Surrogate-model predictions for materials that may not exist (not simulated directly).

Task: estimate the ML model of the study of a defect (r²SCAN+rVV10, against HSE06's band edges) result for interstitial H in TiS3 [P21/m] (remark: further charges may be stable).
Answer: ΔE$_f$ of the defect at midgap under optimal growth conditions for its formation 1.44 eV

Task: estimate the ML model of the study of a defect (r²SCAN+rVV10, against HSE06's band edges) result for Be in an interstitial position (Be$_{i}$) in yttrium oxychloride [#129] (remark: further charges may be stable).
Answer: ΔE$_f$ of the defect at midgap under optimal growth conditions for its formation 0.49 eV

Q: What does ML-r²SCAN+rVV10 with HSE06 band edges give for a S vacancy defect (Vac$_{S}$) in S2 Tl1 Tm1 [#166] (in the growth that favours it most) (remark: further charges may be stable)?
A: The E$_{form}$ (E$_F$ at midgap) is 2.73 eV.

Q: What does ML-r²SCAN+rVV10 with HSE06 band edges give for an Al antisite on the Po site (Al$_{Po}$) in Ag8 Al8 Po1 S15 [#5] (in the growth that favours it most) (remark: further charges may be stable)?
A: The E$_{form}$ (E$_F$ at midgap) is 3.44 eV.

Q: What does ML-r²SCAN+rVV10 with HSE06 band edges give for a Zn interstitial (Zn$_{i}$) in Mg1 Te4 Zn3 [#121] (in the growth that favours it most) (remark: further charges may be stable)?
A: The E$_{form}$ (E$_F$ at midgap) is 2.15 eV.

Task: estimate the ML model of the study of a defect (r²SCAN+rVV10, against HSE06's band edges) result for interstitial O in PdSiSe3 [C2/m] (remark: further charges may be stable).
Answer: ΔE$_f$ of the defect at midgap under optimal growth conditions for its formation 2.59 eV

Q: What does an ML model of the study of a defect (r²SCAN, against HSE06's band edges) give for interstitial Rb in Rb2UTe3 [C2/m] (remark: further charges may be stable)?
A: The ΔE$_f$ of the defect at midgap under optimal growth conditions for its formation is 0.98 eV.

Q: What does ML-r²SCAN with HSE06 band edges give for a La dopant on a Hg site (La$_{Hg}$) in Hg1 Mg1 P4 Si2 [#82] (in the growth that favours it most) (remark: further charges may be stable)?
A: The E$_{form}$ (E$_F$ at midgap) is 1.94 eV.

Task: estimate the ML-r²SCAN+rVV10 with HSE06 band edges result for a Si dopant on an As site (Si$_{As}$) in As2 Ba1 [#7] (in the growth that favours it most) (remark: further charges may be stable).
Answer: E$_{form}$ (E$_F$ at midgap) 1.38 eV

Task: estimate the ML model of the study of a defect (r²SCAN, against HSE06's band edges) result for H in an interstitial position (H$_{i}$) in Al1 O6 Y3 [#36] (remark: further charges may be stable).
Answer: ΔE$_f$ of the defect at midgap under optimal growth conditions for its formation 1.36 eV

Task: estimate the ML-r²SCAN with HSE06 band edges result for a Si vacancy defect (Vac$_{Si}$) in Ag2 S3 Se1 Si1 Zn1 [#8] (in the growth that favours it most) (remark: further charges may be stable).
Answer: E$_{form}$ (E$_F$ at midgap) 2.51 eV

Q: What does an ML model of the study of a defect (r²SCAN, against HSE06's band edges) give for S in an interstitial position (S$_{i}$) in Na2 P4 Sn1 Zn3 [#8] (remark: further charges may be stable)?
A: The ΔE$_f$ of the defect at midgap under optimal growth conditions for its formation is 2.16 eV.

Q: What does an ML model of the study of a defect (r²SCAN, against HSE06's band edges) give for a Ca dopant on a W site (Ca$_{W}$) in N3 W1 Y1 [#15] (remark: further charges may be stable)?
A: The ΔE$_f$ of the defect at midgap under optimal growth conditions for its formation is 4.59 eV.

Task: estimate the ML-r²SCAN+rVV10 with HSE06 band edges result for a Be vacancy defect (Vac$_{Be}$) in chalcopyrite BeGeAs$_2$ (in the growth that favours it most) (remark: further charges may be stable).
Answer: E$_{form}$ (E$_F$ at midgap) 1.50 eV

Q: What does ML-r²SCAN with HSE06 band edges give for a C vacancy defect (Vac$_{C}$) in C$_5$H$_9$N$_3$O$_2$ [#14] (in the growth that favours it most) (remark: further charges may be stable)?
A: The E$_{form}$ (E$_F$ at midgap) is 1.14 eV.

Q: What does ML-r²SCAN with HSE06 band edges give for a Se dopant on a Sb site (Se$_{Sb}$) in Ir3 Mg1 Sb3 Ta2 [#9] (in the growth that favours it most) (remark: further charges may be stable)?
A: The E$_{form}$ (E$_F$ at midgap) is 2.25 eV.

Task: estimate the ML-r²SCAN with HSE06 band edges result for a Zr dopant on a Sc site (Zr$_{Sc}$) in Ba2 O6 Sc1 Ta1 [#225] (in the growth that favours it most) (remark: further charges may be stable).
Answer: E$_{form}$ (E$_F$ at midgap) -1.80 eV

Task: estimate the ML model of the study of a defect (r²SCAN, against HSE06's band edges) result for Mo on Ta's site in Zn4Ta2O9 [P-3c1] (remark: further charges may be stable).
Answer: ΔE$_f$ of the defect at midgap under optimal growth conditions for its formation -0.29 eV

Task: estimate the ML-r²SCAN with HSE06 band edges result for a Ru dopant on a Cu site (Ru$_{Cu}$) in Cu2 Ga2 S3 Se1 [#5] (in the growth that favours it most) (remark: further charges may be stable).
Answer: E$_{form}$ (E$_F$ at midgap) 2.47 eV

Q: What does ML-r²SCAN with HSE06 band edges give for N in an interstitial position (N$_{i}$) in beryllium silicate [#111] (in the growth that favours it most) (remark: further charges may be stable)?
A: The E$_{form}$ (E$_F$ at midgap) is 6.91 eV.

Task: estimate the ML model of the study of a defect (r²SCAN, against HSE06's band edges, with one trapped carrier's self-interaction removed) result for Ga on Al's site in Sr2Al2O5 [Ima2] (remark: further charges may be stable).
Answer: ΔE$_f$ of the defect at midgap under optimal growth conditions for its formation -0.16 eV

Task: estimate the ML-r²SCAN+rVV10 with HSE06 band edges result for a Ba antisite on the Hf site (Ba$_{Hf}$) in Ba1 Hf1 S2 Se1 [#194] (in the growth that favours it most) (remark: further charges may be stable).
Answer: E$_{form}$ (E$_F$ at midgap) 3.35 eV

Task: estimate the ML-r²SCAN with HSE06 band edges result for a Rb antisite on the Hg site (Rb$_{Hg}$) in Hg1 Rb2 S4 Sn1 [#31] (in the growth that favours it most) (remark: further charges may be stable).
Answer: E$_{form}$ (E$_F$ at midgap) 1.25 eV

Task: estimate the ML-r²SCAN with HSE06 band edges result for H in an interstitial position (H$_{i}$) in As2 Ba1 O6 [#15] (in the growth that favours it most) (remark: further charges may be stable).
Answer: E$_{form}$ (E$_F$ at midgap) 0.45 eV